crystal & symmetry & system & theory & remark & result \\
\hline
ScMoMg & P4/nmm & - & ML-r2SCAN & - & formation energy -0.05 eV/atom \\
Sr$_2$Cu$_2$Si & C2/c & - & ML-r2SCAN & - & formation energy -0.25 eV/atom \\
MgCu2GeSe3S & P-1 & (100) surface & ML-r2SCAN & - & surface energy σ 0.37 J/m² \\
Gd$_3$Lu$_4$ScH$_8$O$_8$ & P$\bar{4}$m2 & - & ML-r2SCAN & - & shear modulus 78 GPa \\
ordered Ge$_{0.625}$Si$_{0.375}$O$_2$ & Cmmm & - & ML-r2SCAN & without LO-TO splitting & top zone-centre optical mode 921 cm⁻¹ \\
C$_6$H$_{20}$V$_2$O$_9$Pt & P$\bar{1}$ & - & ML-r2SCAN+rVV10 & - & effective mass of holes 17.8 m_0 \\
BaAuGaO$_4$(001) surface & Cmcm & from the bulk band edges & ML-r2SCAN & - & ionisation energy 4.87 eV \\
GdOCl & Pmmn & - & ML-r2SCAN+rVV10 & - & formation energy -3.38 eV/atom \\
Sc$_2$Ga$_2$Hf$_5$O$_{16}$(001) surface & C2/m & - & ML-r2SCAN & - & surface energy σ 0.97 J/m² \\
Mn$_8$CuMg$_{15}$Ga$_7$SnS$_{32}$(110) surface & P1 & - & ML-r2SCAN & - & surface energy σ 0.55 J/m² \\
LuBiSi$_2$O$_7$ & C2 & - & ML-r2SCAN & - & CBM effective mass 1.17 m_0 \\
Cu$_2$ZnGeSe$_4$(001)/SrO(100) & - & - & ML-r2SCAN+rVV10 & this method failed a lab check & work of separation W$_{sep}$ 0.73 J/m² \\
amorphous Si38Al35Zr17Ta10 oxide & - & - & ML-r2SCAN+rVV10 & a learned potential made the glass & density 3.68 g/cm^3 \\
Si$_{0.408}$N$_{0.592}$:H glass (29 at.% H, 2.855 g/cc) & - & - & ML-r2SCAN+rVV10 & a learned potential made the glass & formation energy per atom (E$_{form}$) -0.75 eV/atom \\
BaRaCePtO$_6$ & Fm$\bar{3}$m & - & ML-r2SCAN & without LO-TO splitting & top zone-centre optical mode 719 cm⁻¹ \\
Pb$_3$AlS & Pm$\bar{3}$m & - & ML-PBEsol & - & shear modulus 13.1 GPa \\